Task: estimate the ML-r2SCAN+rVV10 with HSE06 band edges result for the Al_Cd defect in Cd3BeTe4 (P-43m) (remark: further charges may be stable).
Answer: (+1/0) CTL above the VBM 2.1 eV

Task: estimate the ML-r2SCAN+rVV10 with HSE06 band edges result for the S_Sc defect in CaScTi2AgS7 (P-3m1) (remark: further charges may be stable).
Answer: (+1/0) CTL above the VBM 0.4 eV

Q: What does ML-r2SCAN with HSE06 band edges give for the Zn_Mg defect in MgSeO3 (Pnma) (remark: further charges may be stable)?
A: The (+1/0) CTL above the VBM is 0.4 eV.

Q: What does ML-HSE06 give for the H_i defect in ordered CdGeAs1.5P0.5 (C2) (remark: further charges may be stable)?
A: The (+1/0) CTL above the VBM is 0.8 eV.

Q: What does ML-r2SCAN+rVV10 with HSE06 band edges give for interstitial S in Cs2UNp2S6 (C2/m) (remark: further charges may be stable)?
A: The (+1/0) CTL above the VBM is 0.4 eV.

Q: What does ML-HSE06 give for the Zn_Li defect in Li2S (P43212) (remark: further charges may be stable)?
A: The (+1/0) CTL above the VBM is 3.8 eV.

Q: What does ML-HSE06 give for Dy on Zn's site in MgCd2ZnTe4 (I-4) (remark: further charges may be stable; 4f levels left out)?
A: The (+1/0) CTL above the VBM is 2.1 eV.

Q: What does ML-r2SCAN+rVV10 with HSE06 band edges give for Se vacancy in Ti3Sn2Se8 (C2/m) (remark: further charges may be stable)?
A: The (+1/0) CTL above the VBM is 0.6 eV.

Task: estimate the ML-DD-RSH-CAM result for the S_N defect in Li6NBr3 (Ibca) (remark: further charges may be stable).
Answer: (+1/0) CTL above the VBM 4.5 eV

Task: estimate the ML-r2SCAN with HSE06 band edges result for the Ni_i defect in NiGa2O4 (Pna21) (remark: further charges may be stable).
Answer: (+1/0) CTL above the VBM 3.2 eV

Task: estimate the ML-HSE06 result for the C_O defect in Li3SbO4 (P2/c) (remark: further charges may be stable).
Answer: (+1/0) CTL above the VBM 2.9 eV

Task: estimate the ML-r2SCAN+rVV10 with HSE06 band edges result for the Co_Ag defect in Ag3In3Te4Se2 (P-1) (remark: further charges may be stable).
Answer: (+1/0) CTL above the VBM 0.6 eV

Task: estimate the ML-HSE06 result for the S_N defect in ordered In0.5Al0.5N (Pmc21) (remark: further charges may be stable).
Answer: (+1/0) CTL above the VBM 2.5 eV

Task: estimate the ML-HSE06 result for the V_P defect in CdSnAsP (I212121) (remark: further charges may be stable).
Answer: (+1/0) CTL above the VBM 0.5 eV

Q: What does ML-r2SCAN with HSE06 band edges give for the Li_i defect in LiAuO2 (P21/c) (remark: further charges may be stable)?
A: The (+1/0) CTL above the VBM is 2.4 eV.

Q: What does ML-DD-RSH-CAM give for cerium at the lead position in plumbous oxide (PbO) (P4/nmm, tetragonal) (remark: further charges may be stable)?
A: The (+1/0) CTL above the VBM is 2.2 eV.